AsSe4Tb in P2/c | ML-r2SCAN, quasi-harmonic to first order | mean linear thermal expansion at 300 K by r2SCAN 16.1 10⁻⁶/K
Hg0.25Mg0.75S0.0625Se0.9375/In0.5Al0.4375Ga0.0625P0.8125Sb0.1875 on a (110) Zn0.1875Mg0.8125Se substrate | ML-HSE06+SOC (remark: this method failed a lab check) | electron barrier from the first layer into the second 0.43 eV
Pt3Sn/InGaP2 (110) interface | ML-r2SCAN with HSE06 band edges (remark: this method failed a lab check) | electron barrier 0.89 eV
CrGaO6Sb in P42nm | ML-DFT (r2SCAN) (remark: without LO-TO splitting) | top optical phonon 788 cm-1
melt-quenched amorphous Te51As20Sb17Ga12 | an ML model of a learned potential | density 5.56 g/cm³
BaTi0.5Hf0.5O3/KTaO3 on a (001) CaZrO3 substrate | an ML model of a dielectric-dependent hybrid+SOC (remark: this method failed a lab check) | hole barrier from the first layer into the second 0.01 eV
FeHf2O5 in Cmcm | ML-r2SCAN+U | hole mass 18.7 m_e
(010)-oriented Ag14AlAu surface in Amm2 | ML-DFT (r2SCAN) | work function 4.38 eV
SrGe0.75Ti0.25O3/K0.5Ag0.5Ta0.75Nb0.25O3 on a (001) Sr0.5Pb0.5SnO3 substrate | an ML model of a dielectric-dependent hybrid+SOC (remark: this method failed a lab check) | hole barrier from the first layer into the second 0.07 eV
(201)-oriented GaRhSc surface in Pnma | ML-DFT (r2SCAN) | work function 3.80 eV
BaMn2NdO5 in P4/mmm | ML-r2SCAN+U | energy of formation -2.77 eV/atom
Al3Sc(111) on YOF(0001) (rhombohedral oxyfluoride structure) | ML-r2SCAN+rVV10 (remark: this method failed a lab check) | work of separation 0.43 J/m²
B2Be2F2MgO6Sr in P-3c1 | ML-DFT (r2SCAN) | energy of formation -3.17 eV/atom
amorphous S17Te83 | ML-r2SCAN+D3 (remark: a learned potential made the glass) | estimated gap without tail states 0.88 eV
Al3Gd12Ir3Zn55 in C2/m | ML-DFT (r2SCAN) | estimated band gap 0.00 eV
RbLaS2 (0001) grown on Rb2Se (111) | ML-r2SCAN+rVV10 with HSE06 band edges | valence offset (film less substrate) -0.70 eV